ML estimates:

trigonal Cd3P6O6N8 (space group P-3) was studied in ML-r2SCAN shifted to the HSE06 gap, where its estimated onset above band gap equals 0.95 eV.
tetragonal Hf5H4S2 (space group I4/mmm) was studied in ML-r²SCAN, where its bulk over shear modulus equals 2.6.
monoclinic Ca3Pt2S2 (space group C2/m) was studied in ML-r2SCAN+rVV10, where its reflectance (450 nm) equals 30 %.
Within ML-r2SCAN+rVV10 with HSE06 band edges, In on La's site in La2CuGaSe5 (space group Cmc21) (in the growth that favours it most) (remark: further charges may be stable) is found to have a formation energy with Fermi level at valence band top (charge 0) of 1.1 eV.
Within ML-r²SCAN, triclinic CuZrO3 (copper zirconate) (space group P-1) is found to have an elastic constant (C13) of 110 GPa.
GaPtSb3 (space group I4mm) was studied in ML-r²SCAN, where its resistivity times mean free path along worst axis equals 38 ×10⁻¹⁶ Ω m².
Within ML-r2SCAN+rVV10, monoclinic Y3PtNCl (space group P21/m) is found to have a density of 6.7 g/cm³.
tetragonal Ni2Rh5Cu (space group I4/mmm) was studied in ML-r²SCAN, where its Debye temperature equals 444 K.
Mg5Pd4Au (space group P4/mmm) was studied in ML-r²SCAN (remark: probably metallic, and in good metals electrons carry most of the heat), where its minimum lattice thermal conductivity equals 0.70 W/(m K).
tetragonal Sr2Co3IrAl4 (space group P-4m2) was studied in ML-r²SCAN, where its permittivity at 633 nm (ε2) equals 18.
orthorhombic K2Co3S4 (space group Ibam) was studied in ML-HSE06, where its reflectance below the gap equals 0.14.
A neutral H vacancy defect in orthorhombic GaO(OH) (gallium oxyhydroxide) (space group Pnma) (H-rich) was studied in ML-r²SCAN, where its unrelaxed formation energy equals 3.2 eV.
Within ML-r²SCAN, monoclinic Sr2Pd6GaGe (space group C2/m) is found to have a volume of 21 Å³/atom.
Within ML-r²SCAN, cubic NdCu4Ag (space group F-43m) is found to have an interband ε2 (1.5 eV) of 13.
Within ML-r²SCAN, tetragonal CoPd5Zn2 (space group I4/mmm) is found to have an absorption of a small sphere in water (400 to 700 nm) of 16 μm²/μm³.
orthorhombic NH4Cd(HSeO3)2Cl (space group Pnma) was studied in ML-r2SCAN shifted to the HSE06 gap, where its refractive index at 589 nm equals 1.8.
Within ML-r2SCAN+U, monoclinic La2AlCoO6 (space group C2/m) is found to have a distance to the next valence band of its spin of 0.01 eV.
tetragonal Ti4As5Al (space group P4/m) was studied in ML-r²SCAN, where its colour CIELAB (L*) equals 74.
Within ML-r²SCAN, orthorhombic Ba2Al4V3Si2NO6 (space group Pcca) is found to have a strongest infrared line of 651 cm-1.
monoclinic YAs3S6 (space group P21/m) was studied in ML-r2SCAN+rVV10 shifted to the HSE06 gap, where its direct absorption at 589 nm equals 4 per μm.
Within ML-r²SCAN, tetragonal Ti2Co4AsAl (space group P4/mmm) is found to have a mean sound speed of 4.3 km/s.
trigonal KAgZrBr6 (space group P-31c) was studied in ML-r2SCAN+rVV10, where its distance to the next conduction band equals 0.0 eV.
monoclinic Ca2LiRh3O8 (space group C2/c) (at 300 K) was studied in ML-r²SCAN, where its tunnelling percent of conductivity equals 5.
Within ML-r²SCAN, tetragonal Ca11Re4O24 (space group I41) is found to have a states at Fermi level of 0.16 per eV per atom.
Within ML-r²SCAN, orthorhombic Pd8TeSb2 (space group Immm) is found to have a reflectance (633 nm) of 58 %.
tetragonal Ba2PbCr2O6 (space group I4/mmm) was studied in ML-r2SCAN+U, where its highest longitudinal phonon frequency at gamma equals 655 cm-1.
Within ML-r2SCAN+rVV10, Nb3FeSeS4 (space group I-43m) is found to have a transverse sound speed of 3.1 km/s.
orthorhombic YPtRu (space group Imma) was studied in ML-r²SCAN, where its interband ε2 (3 eV) equals 15.
monoclinic Y2AgAu (space group P21/m) was studied in ML-r²SCAN, where its interband ε2 (5 eV) equals 5.7.
Within ML-r2SCAN+rVV10 and r2SCAN, orthorhombic K2PdP2 (space group Cmcm) is found to have a hole polaron binding of 38 meV.
Within ML-r2SCAN+rVV10, rhombohedral YAcSe3 (space group R3m) is found to have a longitudinal sound speed of 3.8 km/s.
Within ML-r²SCAN, tetragonal LaIr2BiP (space group P4/nmm) is found to have a reflectance (650 nm) of 48 %.